Estimates, from a fitted model

# ML-estimated highest phonon frequency [cm⁻¹]; ML-estimated bulk modulus B [GPa]; ML-estimated atomic volume [Å³]
Cd0.99K0.01GeP2: 387, 78, 22.3
ZrNiO3: 688, 190, 10.94
CsPdCl3: 332, 15, 29.2
Mg2As1.7P0.3O7: 1096, 110, 11.68
Cs3Sn2Cl7: 171, 15, 35.5
Mg6Co23: 321, 130, 12.67
B4.222C0.85O0.15: 1436, 220, 7.50
Ca0.94Eu0.06B6: 1314, 160, 10.29
K10Na3HgSb5: 204, 17, 37.8
KHoO2 (No. 166): 473, 90, 15.92
PrSbSc0.76Tm0.19: 212, 66, 27.4
EuScTeO6: 773, 140, 12.69
TeTa2O6: 878, 120, 13.53
Ta0.985S1.5Se0.5: 389, 51, 20.1
Ti0.8Hf0.2: 219, 100, 18.56
BaGd2MgO5: 650, 120, 14.38